Estimated by a model fitted to DFT

Q: What does ML-estimated r2SCAN give for In hopping via vacancies in SiC (F-43m) (3C, on Si's site, paired with a vacancy of Si, charge 0)?
A: The migration barrier is 6.08 eV.

Q: What does ML-predicted HSE06 give for Be on Hf's site next to La on Hf's site in monoclinic HfO2 (P21/c) (remark: shallow levels aren't counted)?
A: The E(+2/+1) − E_VBM is 0.16 eV.